Estimated by a model fitted to DFT

Task: estimate the ML-estimated r2SCAN+rVV10 result for a Pa-3 FeS2(100)/Fm-3m CaO(100) junction.
Answer: work of separation 0.56 J/m²

Q: What does ML-estimated r2SCAN+rVV10 give for Pm-3m SmRh(110) on Pnma Sr3GeO(001) (remark: this method failed a lab check: work of separation)?
A: The work of separation is 1.25 J/m².

Q: What does ML-estimated r2SCAN+rVV10 give for Pnma CsPbBr3(010) on Fm-3m PrN(100)?
A: The work of separation is 0.6 J/m².

Q: What does ML-estimated r2SCAN+rVV10 give for Im-3m W(110) on Pa-3 ZnSe2(110) (remark: this method failed a lab check: work of separation)?
A: The work of separation is 2.89 J/m².

Q: What does ML-estimated r2SCAN+rVV10 give for Pnma PtGe(001) on Pnma PdGe(011)?
A: The work of separation is 2.46 J/m².

Q: What does ML-estimated r2SCAN+rVV10 give for Imm2 Cu2GeTe3(121) on P4/mmm BaNb7O9(001)?
A: The work of separation is 0.93 J/m².

Task: estimate the ML-estimated r2SCAN+rVV10 result for a Fm-3m NdS(100)/P21/m Bi2In4S9(001) junction (remark: this method failed a lab check: work of separation).
Answer: work of separation 1.25 J/m²

Q: What does ML-estimated r2SCAN+rVV10 give for a Pnma IrGe(001)/P21/c MoO2(10-1) junction?
A: The work of separation is 1.07 J/m².

Q: What does ML-estimated r2SCAN+rVV10 give for a Pm-3m TiIr3(110)/P63/mmc Ta2GaC(0001) junction?
A: The work of separation is 6.37 J/m².

Q: What does ML-estimated r2SCAN+rVV10 give for F-43m InAs(100) on Pnma MoO3(100)?
A: The work of separation is 0.39 J/m².

Q: What does ML-estimated r2SCAN+rVV10 give for Im-3 IrAs3(110) on Pm-3m BaSnO3(110)?
A: The work of separation is 1.76 J/m².

Task: estimate the ML-estimated r2SCAN+rVV10 result for a Pm-3m ScPt3(100)/I4/mmm Ba2PbO4(110) junction (remark: this method failed a lab check: work of separation).
Answer: work of separation 2.52 J/m²

Q: What does ML-estimated r2SCAN+rVV10 give for a P63mc CdS(0001)B/R3m InSe(0001) junction?
A: The work of separation is 0.38 J/m².

Q: What does ML-estimated r2SCAN+rVV10 give for a Pm-3m Rb3AuO(100)/P63mc ZnO(11-20) junction?
A: The work of separation is 1.13 J/m².

Task: estimate the ML-estimated r2SCAN+rVV10 result for a Fm-3m CaF2(111)/I41/amd LuPO4(100) junction.
Answer: work of separation 1.07 J/m²

Task: estimate the ML-estimated r2SCAN+rVV10 result for a P63/mmc Pt2B(0001)/R-3m PtCoO2(0001) junction.
Answer: work of separation 4.8 J/m²